Surrogate-model predictions

1. rhombohedral B13C2 (0001)/rhombohedral nickel(II) sulfide (10-11) stack: ML-predicted r2SCAN+rVV10 work of separation 3.01 J/m²
2. cubic cobalt aluminide (110)/tetragonal iron palladium (101) stack: ML-predicted r2SCAN+rVV10 work of separation 4.06 J/m²
3. Pm-3n V3Si(110) on Fm-3m CsH(100): ML-predicted r2SCAN+rVV10 (remark: this method failed a lab check: work of separation) work of separation 1.02 J/m²
4. monoclinic Pt6Si5 (001)/orthorhombic barium zinc oxysulfide (110) stack: ML-predicted r2SCAN+rVV10 (remark: this method failed a lab check: work of separation) work of separation 1.94 J/m²
5. cubic nickel monoaluminide (110)/tetragonal hafnium dihydride (112) stack: ML-predicted r2SCAN+rVV10 work of separation 2.51 J/m²
6. Fm-3m Cu(100) on Cmc21 SrBi2Ta2O9(100): ML-predicted r2SCAN+rVV10 (remark: this method failed a lab check: work of separation) work of separation 1.27 J/m²
7. platinum (111) in contact with ditantalum silicide (112): ML-predicted r2SCAN+rVV10 (remark: this method has passed no lab check, and failed one on pairs that react) work of separation 4.86 J/m²
8. MAX-phase V2GaC (10-10)/tetragonal magnesium fluoride (110) stack: ML-predicted r2SCAN+rVV10 (remark: this method failed a lab check: work of separation) work of separation 0.79 J/m²
9. Pnma TiSi(210) on Pm-3m MgPd(100): ML-predicted r2SCAN+rVV10 work of separation 2.95 J/m²
10. orthorhombic hafnium disilicide (021)/orthorhombic palladium monosilicide (011) stack: ML-predicted r2SCAN+rVV10 work of separation 2.09 J/m²
11. pyrite-type palladium diarsenide (110)/B1 magnesium oxide (100) stack: ML-predicted r2SCAN+rVV10 (remark: this method failed a lab check: work of separation) work of separation 0.44 J/m²
12. hexagonal tantalum diboride (10-11)/marcasite-type nickel diantimonide (010) stack: ML-predicted r2SCAN+rVV10 work of separation 1.29 J/m²
13. trigonal BaMg2As2 (0001)/cubic perovskite potassium magnesium hydride (110) stack: ML-predicted r2SCAN+rVV10 work of separation 0.76 J/m²
14. CsCl-type YAg (110)/tetragonal copper indium diselenide (110) stack: ML-predicted r2SCAN+rVV10 (remark: this method failed a lab check: work of separation) work of separation 1.81 J/m²
15. Al3Sc(111) on YB2(10−11) (aluminium diboride structure): ML-predicted r2SCAN+rVV10 (remark: this method has passed no lab check, and failed one on pairs that react) work of separation 2.44 J/m²
16. titanium disilicide (021) [Cmcm]/cubic silicon (110) stack: ML-predicted r2SCAN+rVV10 (remark: this method failed a lab check: work of separation) work of separation 2.25 J/m²